Estimates from a network trained on simulations for possibly hypothetical materials (not simulated directly)

compound & symmetry & case & functional & remark & result \\
\hline
Ga6ThTe8 & P63/mmc & - & ML-r2SCAN & - & formation energy -0.57 eV/atom \\
a-Si$_{0.86}$B$_{0.1}$Y$_{0.04}$O$_{1.287}$N$_{0.429}$ & - & - & ML-r2SCAN & a learned potential made the glass & static dielectric constant 5.17 \\
CuAu (101) on top of lithium tantalate (11$\bar{2}$0) & - & - & ML-r2SCAN+rVV10 with HSE06 band edges & - & electron barrier 1.50 eV \\
Ca$_{2}$Bi$_{2}$Se$_{5}$ & P$\bar{3}$m1 & Pd at the Ca position (PdCa) & ML-r2SCAN+rVV10 with HSE06 band edges & further charges may be stable & transition level above valence band (0/-1) 0.67 eV \\
molybdenum diselenide (0001) (P6$_{3}$/mmc) deposited on lead zirconate (100) (Pbam) & - & - & ML-r2SCAN+rVV10 & this method failed a lab check & work of separation 0.31 J/m² \\
K$_{3}$HfMnH$_{9}$ & P1 & - & ML-r2SCAN+U and HSE06 & - & electronic permittivity 3.21 \\
Sc6P2TeSe3 & C2/m & - & ML-r2SCAN+rVV10 & - & bulk modulus 88 GPa \\
Zr$_{9}$Si$_{2}$POs$_{3}$ & Cmcm & - & ML-PBEsol & - & bulk modulus 160 GPa \\
Na3Y2Fe5O14 & P2/c & - & ML-r2SCAN & without LO-TO splitting & highest zone-center phonon 677 cm-1 \\
chromium (110) on top of tungsten disilicide (101) & - & - & ML-r2SCAN+rVV10 & this method failed a lab check & work of separation 4.17 J/m² \\
amorphous Sn71Si14Hf10In5 oxide & - & - & ML-r2SCAN with HSE06's shift & a learned potential made the glass; this method failed a lab check & estimated Tauc gap 2.80 eV \\
amorphous Si$_{0.8}$Ti$_{0.2}$O$_{2}$/monolayer molybdenum disulfide interface & - & - & ML-r2SCAN with hybrid band edges & a learned potential made the glass; this method failed a lab check & electron barrier 1.86 eV \\
niobium digermanide (0001) (P6$_{2}$22) on top of RbErS$_{2}$ (10$\bar{1}$4) (R$\bar{3}$m) & - & - & ML-r2SCAN+rVV10 with HSE06 band edges & this method failed a lab check; 4f levels left out & electron barrier 0.98 eV \\
amorphous 58.9Ta$_{2}$O$_{5}$·11.6La$_{2}$O$_{3}$·21.4PbO·8Nb$_{2}$O$_{5}$ & - & - & ML-r2SCAN+rVV10 & a learned potential made the glass & density 7.32 g/cm³ \\
AlCo$_{24}$Ni$_{3}$Ir$_{2}$W & P4/mmm & - & ML-r2SCAN, quasi-harmonic to first order & - & mean linear thermal expansion at 300 K by r2SCAN 10.8 10⁻⁶/K \\
TcGaSi$_{2}$ & I4/mmm & - & ML-r2SCAN & - & plasma frequency 2.64 eV \\
monolayer tin diselenide supported on ruthenium dioxide (110) & - & - & ML-r2SCAN+rVV10 & - & unrelaxed work of separation 0.38 J/m² \\
junction between potassium tantalate and BaSn$_{0.25}$Ge$_{0.75}$O$_{3}$ on a (001) PbSnO$_{3}$ substrate & - & - & an ML model of a dielectric-dependent hybrid+SOC & this method failed a lab check & hole barrier from the first layer into the second -0.19 eV \\
Sr$_{8}$La$_{3}$BiSb$_{4}$O$_{24}$ & Pc & - & ML-r2SCAN & - & electron effective mass 1.25 m_e \\
La$_{2}$Pd$_{2}$O$_{5}$ & P4$_{2}$/m & absolute temperature 300 K & ML-r2SCAN & - & isotopically pure lattice thermal conductivity 8.8 W/(m K) \\
a-Si$_{0.43}$Al$_{0.38}$La$_{0.19}$O$_{0.93}$N$_{0.523}$ & - & - & ML-r2SCAN & a learned potential made the glass & formation energy -2.45 eV/atom \\
Ta$_{6}$CrRe$_{5}$ & P$\bar{1}$ & - & ML-r2SCAN & - & plasma frequency 4.51 eV \\
I4/mmm TiAl3(001) on Fm-3m K2Te(110) & - & - & ML-r2SCAN+rVV10 & this method failed a lab check & work of separation 0.74 J/m² \\
Na$_{3}$ZrMg & R3m & (10$\bar{1}$1) face & ML-r2SCAN & - & surface energy 0.36 J/m2 \\